# ML estimates for possibly hypothetical materials

Within ML-r2SCAN+rVV10, Ba2Mg15Al2 [C2/m] is found to have a volume-normalised absorption cross-section of a small spherical particle in water over 700–1350 nm of 2.58 μm²/μm³.
Within ML-r²SCAN, Ti4IrZn3 [P4/mmm, tetragonal] is found to have a volume-normalised absorption cross-section of a small spherical particle in water over 700–1350 nm of 4.27 μm²/μm³.
Within ML-r²SCAN, BaMg11MnZn6Ga8 [P1, triclinic] is found to have a volume-normalised absorption cross-section of a small spherical particle in water over 700–1350 nm of 2.69 μm²/μm³.
Within ML-r²SCAN, Ba3ScPt2 [P4/mmm, tetragonal] is found to have a volume-normalised absorption cross-section of a small spherical particle in water over 700–1350 nm of 8.37 μm²/μm³.
Within ML-r²SCAN, SrAuGa11 [C2/m, monoclinic] is found to have a volume-normalised absorption cross-section of a small spherical particle in water over 700–1350 nm of 1.60 μm²/μm³.
Within ML-r²SCAN, Sn3GeIrPt [Ccce, orthorhombic] is found to have a volume-normalised absorption cross-section of a small spherical particle in water over 700–1350 nm of 4.51 μm²/μm³.
Within ML-r²SCAN, Sr2Mg3Al [Fmmm] is found to have a volume-normalised absorption cross-section of a small spherical particle in water over 700–1350 nm of 4.87 μm²/μm³.
MoPt9Zn2 [P4/mmm] was studied in ML-r²SCAN, where its volume-normalised absorption cross-section of a small spherical particle in water over 700–1350 nm equals 2.71 μm²/μm³.
Within ML-r²SCAN, NbMnRuSb [F-43m, cubic] is found to have a volume-normalised absorption cross-section of a small spherical particle in water over 700–1350 nm of 3.40 μm²/μm³.
La3Cu2SiIn3 [P-62m, hexagonal] was studied in ML-r²SCAN, where its volume-normalised absorption cross-section of a small spherical particle in water over 700–1350 nm equals 4.26 μm²/μm³.
La2Cu4BTi [Amm2] was studied in ML-r²SCAN, where its volume-normalised absorption cross-section of a small spherical particle in water over 700–1350 nm equals 5.39 μm²/μm³.
Sr2NiSi3 [Fmmm, orthorhombic] was studied in ML-r²SCAN, where its volume-normalised absorption cross-section of a small spherical particle in water over 700–1350 nm equals 9.5 μm²/μm³.
Within ML-r²SCAN, ZrTaSiPd5Au2 [P2/m] is found to have a volume-normalised absorption cross-section of a small spherical particle in water over 700–1350 nm of 4.99 μm²/μm³.
Within ML-r2SCAN+U, Ca3Fe2RhO9 [P4/mmm, tetragonal] is found to have a volume-normalised absorption cross-section of a small spherical particle in water over 700–1350 nm of 12.8 μm²/μm³.
Within ML-r²SCAN, SrPtSe2Si [I4mm, tetragonal] is found to have a volume-normalised absorption cross-section of a small spherical particle in water over 700–1350 nm of 6.15 μm²/μm³.
Pd6RhTe2 [I-4m2, tetragonal] was studied in ML-r²SCAN, where its volume-normalised absorption cross-section of a small spherical particle in water over 700–1350 nm equals 4.59 μm²/μm³.